ML estimates (not calculations)

[ML-r²SCAN] Sn3Hg6Ir2Pb4F40 (space group C2/m): electron effective mass m* = 18 mₑ
[ML-r²SCAN] Y2ZrN2S2 (space group I4/mmm, #139): electron effective mass m* = 0.4 mₑ
[ML-r²SCAN] KBi(SO4)2 (space group R-3, #148): electron effective mass m* = 1.4 mₑ
[ML-r²SCAN] TlSr2InO5 (space group Ima2, #46): electron effective mass m* = 0.3 mₑ
[ML-r2SCAN+rVV10] W3Cl4P2 (space group P-6m2): electron effective mass m* = 0.8 mₑ
[ML-r2SCAN+rVV10] AgCdCl3 (space group C2/m, #12): electron effective mass m* = 0.3 mₑ
[ML-r2SCAN+rVV10] Sr2GaSbTe5 (space group Cmc2_1, #36): electron effective mass m* = 0.22 mₑ
[ML-r²SCAN] Li4Cu(C6H4O3N)4(OH)·3H2O (space group P1, #1): electron effective mass m* = 15 mₑ
[ML-r2SCAN+rVV10] LiSbBr4 (space group P21/c): electron effective mass m* = 0.8 mₑ
[ML-r²SCAN] BaYF5 (space group C2/c, #15): electron effective mass m* = 1.6 mₑ
[ML-r²SCAN] YGaO3 (space group R-3c, #167): electron effective mass m* = 0.4 mₑ
[ML-r²SCAN] Ti3Ni4Sb4 (space group I-42m, #121): electron effective mass m* = 1.2 mₑ
[ML-r2SCAN+rVV10] ordered Sr0.5Ca0.5AgCl3 (space group R3, #146): electron effective mass m* = 0.4 mₑ
[ML-r2SCAN+rVV10] In(NH3)2F3 (space group C2/m, #12): electron effective mass m* = 0.5 mₑ
[ML-r²SCAN] RaSr2Bi3B3O12 (space group C2/c, #15): electron effective mass m* = 1.2 mₑ
[ML-r²SCAN] Sr2Y2MgTi3O12 (space group P1, #1): electron effective mass m* = 1.1 mₑ
[ML-r2SCAN+rVV10] AlCo3Sb4O16 (space group P2_12_12, #18): electron effective mass m* = 9 mₑ
[ML-r2SCAN+U] Ba4MnTiO8 (space group Cmmm, #65): electron effective mass m* = 2.0 mₑ
[ML-r2SCAN+rVV10] NaAc5S8 (space group I-4, #82): electron effective mass m* = 0.7 mₑ
[ML-r²SCAN] In2(CN2)3 (space group P6_3/mcm, #193): electron effective mass m* = 0.7 mₑ
[ML-r2SCAN+rVV10] Rb5H8PbNCl4 (space group Cm, #8): electron effective mass m* = 0.8 mₑ
[ML-r²SCAN] Y4Sc2TiO11 (space group P-3m1, #164): electron effective mass m* = 3 mₑ
[ML-r²SCAN] KSiCl5 (space group Imm2, #44): electron effective mass m* = 0.7 mₑ
[ML-r²SCAN] ordered Na1.2Li1.8NbO4 (space group P-1, #2): electron effective mass m* = 3 mₑ